1. LuScPtO5 (space group P-6): ML-DFT-HSE06 ΔH_f -2.47 eV atom⁻¹